Machine-learning estimates, not calculations

anatase (O<sub>2</sub>Ti), Sr–Cu complex (Sr<sub>Ti</sub>–Cu<sub>i</sub>) | ML-hybrid DFT (HSE06) | binding energy (positive if they attract) (Sr_Ti(0) + Cu_i(+2) → Sr_Ti–Cu_i(+2)) 0.12 eV
wurtzite GaN in P63mc, Mn on Ga's site next to Nb on Ga's site | ML-estimated hybrid DFT (HSE06) (remark: shallow levels aren't counted) | transition level above valence band (+1/0) 2.45 eV
romarchite (OSn), W–C complex (W<sub>Sn</sub>–C<sub>i</sub>) | surrogate hybrid DFT (HSE06) (remark: shallow levels aren't counted) | transition level above valence band (+2/+1) 0.38 eV
Si, B substitutional complexed with vanadium in an interstitial position | ML-estimated hybrid DFT (HSE06) | binding energy (positive if they attract) (B_Si(-1) + vanadium_i(+1) → B_Si–vanadium_i(0)) 0.56 eV
LiTaO3 in R3c, Mn migration by the interstitial mechanism, rhombohedral, charge +3 | ML-DFT (r2SCAN) | migration barrier 1.76 eV
MgO, F–Li complex (F<sub>O</sub>–Li<sub>i</sub>) | ML-hybrid DFT (HSE06) | binding energy (positive if they attract) (Fermi level at mid-gap) -0.48 eV
InGaZnO4 in P2/m, Sc on Ga's site next to Te on O's site, an ordered alloy | ML-predicted hybrid DFT (HSE06) (remark: shallow levels aren't counted) | transition level below conduction band (+2/0) 1.73 eV
4H-SiC in P63mc, Mn on C's site next to Sr on C's site | estimated hybrid DFT (HSE06) (remark: shallow levels aren't counted) | transition level above valence band (+3/+2) 0.54 eV
GaSb in F-43m, Zr migration by the interstitial mechanism, zinc-blende, charge +1 | ML-predicted DFT (r2SCAN) | migration barrier 1.66 eV
ordered Hf<sub>0.5</sub>Zr<sub>0.5</sub>O<sub>2</sub> in Pc, no. 7, Ga–Fe complex (Ga<sub>Zr</sub>–Fe<sub>i</sub>), alloy with ordered site occupancy | ML-estimated hybrid DFT (HSE06) | binding energy (positive if they attract) (Fermi level at the conduction band's bottom) 0.07 eV
monoclinic O<sub>2</sub>Zr in P2<sub>1</sub>/c, no. 14, Cd–Ti complex (CdZr–TiZr) | ML-hybrid DFT (HSE06) (remark: shallow levels aren't counted) | transition level above valence band (0/-1) 1.19 eV
monoclinic HfO<sub>2</sub>, Cu–Sn complex (CuHf–SnHf) | surrogate hybrid DFT (HSE06) | binding energy (positive if they attract) (Cu_Hf(-1) + Sn_Hf(0) → Cu_Hf–Sn_Hf(-1)) 0.26 eV